Estimates for ideal, clean interfaces

Task: estimate the surrogate r²SCAN+rVV10 result for α-Pt2Si(100) on a tetragonal MgSiAs2(101) substrate (remark: this method failed a lab check: work of separation).
Answer: work of separation 1.86 J/m2

Q: What does surrogate r²SCAN+rVV10 give for cubic LuRh2(111) on a tetragonal CoGa3(111) substrate?
A: The work of separation is 3.46 J/m2.